Surrogate-model predictions

{"formula": "I4/m Nb₄N₅(100)/Im-3m molybdenum(110)", "xc": "estimated r2SCAN+rVV10", "work of separation [J/m²]": 3.21}